A fitted model's guesses for real and hypothetical materials (not first-principles results):

When C₁₄H₈Ag₂N₈ in P1̄ is calculated with ML-r²SCAN+rVV10, the hole mass is 4.9 m_e.
When La2RhCr4Ge3 in C2/c is calculated with ML-DFT-r2SCAN, the energy of formation is -0.47 eV per atom.
When a W₂C (111) contact to NaHoS₂ (101̄1) is calculated with ML-r²SCAN+rVV10 with HSE06 band edges (remark: this method failed a lab check; 4f levels left out), the electron barrier is 0.61 eV.
We ran an ML model of a dielectric-dependent hybrid + SOC on a PbZrO₃/LaLuO₃ heterostructure on BaSnO₃(001) (remark: this method failed a lab check) and found that its electron barrier from the first layer into the second is 2.87 eV.
When a LaYO₃/SrHfO₃ heterostructure on PbHfO₃(001) is calculated with an ML model of a dielectric-dependent hybrid + SOC (remark: this method failed a lab check), the electron barrier from the first layer into the second is -0.97 eV.
When K₂Se₃Ti in Cmc2₁ is calculated with ML-DFT-r2SCAN, the predicted band gap is 1.37 eV.
When NdOBr (001) covered by Ir₃Si₄ (100) is calculated with ML-r²SCAN+rVV10 (remark: this method failed a lab check), the work of separation is 0.35 J/m².
We ran ML-r²SCAN+rVV10 on a neutral Br vacancy defect in AsBa₄BrPo₂ in I4/mmm (Br-rich) and found that its defect formation energy is 4.33 eV.
We ran ML-DFT-r2SCAN on Mg₆PtSbZn in P3̄1c (remark: without LO-TO splitting) and found that its top optical phonon is 288 cm⁻¹.
When an AlAs₀.₈₁₂₅P₀.₁₈₇₅/Hg₀.₃₁₂₅Zn₀.₆₈₇₅S heterostructure on InAs₀.₈₇₅P₀.₁₂₅(001) is calculated with ML-HSE06 + SOC (remark: this method failed a lab check), the electron barrier from the first layer into the second is -0.57 eV.
When amorphous SiO2/HfO2 with an oxide layer of W, at 3.6×10¹⁴ cations/cm² is calculated with ML-DFT-r2SCAN (remark: a learned potential made the glass; this method failed a lab check; the HfO2 is largely crystalline), the threshold shift is -0.222 V.
We ran ML-HSE06 + SOC on a Cd₀.₆₂₅Mg₀.₃₇₅Se/In₀.₃₁₂₅Ga₀.₆₈₇₅As heterostructure on InP(001) (remark: this method failed a lab check) and found that its electron barrier from the first layer into the second is -0.30 eV.
We ran ML-r²SCAN+rVV10 with HSE06 band edges on InAs (110) on PbSb₂O₆ (101̄2) and found that its valence offset (film less substrate) is 1.90 eV.
We ran ML-r²SCAN+rVV10 on HfGeO₄ (112) covered by BAs (110) (remark: this method failed a lab check) and found that its work of separation is 1.84 J/m².
We ran ML-r²SCAN+U and HSE06 on LiVO₃ (lithium metavanadate) in R3̄ and found that its static permittivity is 22.9.
When a film of NbRh on Ge (100) is calculated with ML-r²SCAN with HSE06 band edges (remark: this method failed a lab check), the electron barrier is 0.55 eV.
We ran ML-DFT-r2SCAN on a (100) slab of CsFrHfSe₃ in P2₁/c and found that its surface energy is 0.14 J/m².
We ran ML-DFT-r2SCAN on Au in dilute solid solution in bcc magnesium metal and found that its heat of solution from its element is -1.03 eV.
When a Ba₀.₅Ca₀.₅ZrO₃/BiAl₀.₂₅Sc₀.₇₅O₃ heterostructure on K₀.₅Na₀.₅TaO₃(001) is calculated with an ML model of a dielectric-dependent hybrid + SOC (remark: this method failed a lab check), the hole barrier from the first layer into the second is -1.42 eV.
When Pb (001) in contact with Sr-ended SrHfO₃ (101) is calculated with ML-r²SCAN+rVV10 with HSE06 band edges, the electron barrier is 2.81 eV.
When BaGeO₆SrTi in P1 is calculated with ML-DFT-HSE06, the predicted band gap is 4.00 eV.
We ran ML-r²SCAN+U on BrO₄Sr in P2₁2₁2₁ and found that its mean electron mass is 6.0 electron masses.
When amorphous SiO2/HfO2 with an oxide layer of Tl is calculated with ML-DFT-r2SCAN (remark: a learned potential made the glass; this method failed a lab check; the HfO2 is largely crystalline), the threshold shift is -1.157 V.
We ran ML-r²SCAN+rVV10 on Ag (111) in contact with B-ended ReB₂ (0001) (remark: this method failed a lab check) and found that its work of separation is 1.65 J/m².
When a Nb (110) contact to 1L-MoSSe (Se side down) is calculated with ML-r²SCAN+rVV10 with HSE06 band edges (remark: this method failed a lab check), the electron barrier is 0.88 eV.
We ran ML-DFT-r2SCAN on amorphous SiO2/HfO2 with an oxide layer of 75% Al and 25% Sc (remark: a learned potential made the glass; this method failed a lab check; the HfO2 is largely crystalline) and found that its threshold shift is 0.070 V.
We ran ML-r²SCAN with HSE06's shift on amorphous Ti42Al42Hf16 oxide (remark: a learned potential made the glass; this method failed a lab check) and found that its predicted Tauc gap is 4.24 eV.
We ran ML-r²SCAN+rVV10 on the (101) surface of HgAtBr in Cmc21 and found that its surface energy is 0.17 J/m².
When Sb incorporated on the Sn sublattice in CdF₆Sn in R3̄ is calculated with ML-r²SCAN with HSE06 band edges (remark: further charges may be stable), the transition level above valence band (0/-1) is 5.30 eV.
We ran ML-DFT-r2SCAN on a (301) slab of CrNdOSe₂ in C2/m and found that its surface energy is 0.89 J/m².
When a GaAs₀.₂₅Sb₀.₇₅/GaAs₀.₈₁₂₅P₀.₁₈₇₅ heterostructure on GaAs(001) is calculated with ML-HSE06 + SOC (remark: this method failed a lab check), the electron barrier from the first layer into the second is -0.08 eV.
We ran ML-DFT-HSE06 on La incorporated on the Ba sublattice in BaCu₆Ge₂S₈ in Pbcm (remark: further charges may be stable) and found that its transition level above valence band (+1/0) is 1.84 eV.